# Surrogate-model predictions for known or invented materials (not calculations)

Ce1 O4 Ti1 (#88); ML-r2SCAN meta-GGA (remark: without LO-TO splitting); highest Γ-point phonon frequency 752 cm^-1
F6 Ga1 K2 Li1 (#225); ML-r2SCAN meta-GGA (remark: without LO-TO splitting); highest Γ-point phonon frequency 535 cm^-1
La2Hf3O9 (C2/m); ML-r2SCAN meta-GGA (remark: without LO-TO splitting); highest Γ-point phonon frequency 769 cm^-1
Ba2 Ca1 Fe2 O6 (#139); ML-r²SCAN+U (remark: without LO-TO splitting); highest Γ-point phonon frequency 625 cm^-1
Al4 S8 Si1 (#216); ML-r²SCAN+rVV10 (remark: without LO-TO splitting); highest Γ-point phonon frequency 495 cm^-1
Br2 Gd1 Mg1 (#166); ML-r2SCAN meta-GGA (remark: without LO-TO splitting); highest Γ-point phonon frequency 260 cm^-1
Fe1 Ge1 In2 O6 (#63); ML-r²SCAN+U (remark: without LO-TO splitting); highest Γ-point phonon frequency 755 cm^-1
Mg2 O6 Pt1 Sn1 (#146); ML-r²SCAN+U (remark: without LO-TO splitting); highest Γ-point phonon frequency 688 cm^-1
C30H34N8O8 (#2); ML-r2SCAN meta-GGA (remark: without LO-TO splitting); highest Γ-point phonon frequency 3374 cm^-1
Cu4 Mo2 Na1 O12 Tl3 (#12); ML-r2SCAN meta-GGA (remark: without LO-TO splitting); highest Γ-point phonon frequency 888 cm^-1
CrP2O7 (P21/m); ML-r²SCAN+U (remark: without LO-TO splitting); highest Γ-point phonon frequency 1220 cm^-1
As1 F6 La1 O4 Te1 (#12); ML-r2SCAN meta-GGA (remark: without LO-TO splitting); highest Γ-point phonon frequency 921 cm^-1
Ag2 Li3 O8 Rb9 (#9); ML-r2SCAN meta-GGA (remark: without LO-TO splitting); highest Γ-point phonon frequency 629 cm^-1
Cd1 Ga4 Sb4 Te1 (#160); ML-r²SCAN+rVV10 (remark: without LO-TO splitting); highest Γ-point phonon frequency 231 cm^-1
Ca1 O8 P2 W1 (#12); ML-r²SCAN+U (remark: without LO-TO splitting); highest Γ-point phonon frequency 1215 cm^-1
Ga3 N13 P6 (#160); ML-r2SCAN meta-GGA (remark: without LO-TO splitting); highest Γ-point phonon frequency 1277 cm^-1